crystal  space group  system  theory  remark  result
C₇H₃N₂O₆Na  C2/c  -  ML-r2SCAN+SOC  -  valence-band spin-splitting energy 0.00 meV
potassium zinc sulfide K₄ZnS₃  P-1  -  ML-r2SCAN+SOC  -  k-linear spin-splitting coefficient of the valence band 0.0000 eV Å
Cu₃NiO₆H₆F₂  P-3m1  -  ML-r2SCAN+U+rVV10  -  magnetic transition temperature (MFA) 38 K
Cd₂GeSiP₄  I-4  selenium-for-silicon substitution, in the growth environment that most promotes this defect  ML-r2SCAN with HSE06 band edges  further charges may be stable  formation energy E_f of the defect with charge +1 for a Fermi level at the top of the valence band 1.32 eV
rhodium tin sulfide Rh₂SnS₃  P-3m1  -  ML-r2SCAN+rVV10  -  bandgap calculated with spin–orbit coupling (SOC) 0.00 eV
Ga3AlSb4  P-43m  Cr on Ga's site, in the growth that favours it most  ML-r2SCAN+rVV10 with HSE06 band edges  further charges may be stable  formation energy E_f of the defect with charge -1 for a Fermi level at the top of the valence band 1.97 eV
PdFr₂Br₂Cl₄  I4/mmm  -  ML-r2SCAN+rVV10 shifted to the HSE06 gap  -  direct absorption edge (α = 1 μm⁻¹) 2.36 eV
manganese iridium germanide Mn₂IrGe  P-1  -  ML-r2SCAN  -  cohesive energy 4.67 eV per atom